crystal, method, remark, Schottky barrier Φn [eV]
CrB on Ge(111), ML-r²SCAN with HSE06 band edges, this method failed a lab check, 0.61
ScPd deposited on Ge(110), ML-r²SCAN with HSE06 band edges, this method failed a lab check, 0.43
"TiSb2 on Si(111), with segregated Ir", ML-r²SCAN with HSE06 band edges, this method failed a lab check, 0.51
"TiCu2Al deposited on Si(111), with segregated W", ML-r²SCAN with HSE06 band edges, this method failed a lab check, 0.35
Rh3Te2 deposited on AlGaN2(000-1), ML-r²SCAN with HSE06 band edges, this method failed a lab check, 2.89
Co2Si deposited on InAlP2(110), ML-r²SCAN with HSE06 band edges, this method failed a lab check, 0.96
WNi4 deposited on CdZnTe2(001), ML-r²SCAN with HSE06 band edges, this method failed a lab check, 0.90
Ni3Ge deposited on InGaP2(110), ML-r²SCAN with HSE06 band edges, this method failed a lab check, 0.80
Co2P deposited on β-Ga2O3(100), ML-r²SCAN with HSE06 band edges, this method failed a lab check, 0.62
NbRh3 deposited on ZnO(000-1), ML-r²SCAN with HSE06 band edges, this method failed a lab check, 0.11
Ta2B deposited on AlN(10-10), ML-r²SCAN with HSE06 band edges, this method failed a lab check, 2.47
Ta deposited on 6H-SiC(000-1), ML-r²SCAN with HSE06 band edges, this method failed a lab check, 0.57
Gd3Si5 deposited on 4H-SiC(0001), ML-r²SCAN with HSE06 band edges, this method failed a lab check; 4f levels left out, 1.04
Mo3Ga deposited on N-terminated diamond(110), ML-r²SCAN with HSE06 band edges, this method failed a lab check, 2.71
Pt5Ga3 deposited on β-Ga2O3(100), ML-r²SCAN with HSE06 band edges, this method failed a lab check, 0.61
Hf deposited on AlGaN2(000-1), ML-r²SCAN with HSE06 band edges, this method failed a lab check, 1.00
ZrRu deposited on GaAs(001), ML-r²SCAN with HSE06 band edges, this method failed a lab check, 0.47
ZrTe3 on 4H-SiC(0001), ML-r²SCAN with HSE06 band edges, this method failed a lab check, 0.86
ScB12 on InGaAs2(110), ML-r²SCAN with HSE06 band edges, this method failed a lab check, -0.27
NiBi2 deposited on GaN(000-1), ML-r²SCAN with HSE06 band edges, this method failed a lab check, 1.66
HfOs deposited on Si(111), ML-r²SCAN with HSE06 band edges, this method failed a lab check, 0.36
ZrNi deposited on AlN(10-10), ML-r²SCAN with HSE06 band edges, this method failed a lab check, 2.61
Zr deposited on BeTe(110), ML-r²SCAN with HSE06 band edges, this method failed a lab check, 1.27
MgIr2 on AlN(10-10), ML-r²SCAN with HSE06 band edges, this method failed a lab check, 3.13
Y5Ge3 deposited on 4H-SiC(0001), ML-r²SCAN with HSE06 band edges, this method failed a lab check, 1.05
CuGa2 deposited on GaP(001), ML-r²SCAN with HSE06 band edges, this method failed a lab check, 1.31
V3Rh deposited on β-Ga2O3(100), ML-r²SCAN with HSE06 band edges, this method failed a lab check, 0.23
Hf3Ge2 deposited on 4H-SiC(000-1), ML-r²SCAN with HSE06 band edges, this method failed a lab check, 1.19
Zr3Au deposited on 3C-SiC(001), ML-r²SCAN with HSE06 band edges, this method failed a lab check, 0.30
ScCu on AlGaN2(000-1), ML-r²SCAN with HSE06 band edges, this method failed a lab check, 1.20
Ni2Si on SiGe(001), ML-r²SCAN with HSE06 band edges, this method failed a lab check, 0.71
YCu2 deposited on c-BN(110), ML-r²SCAN with HSE06 band edges, this method failed a lab check, 2.54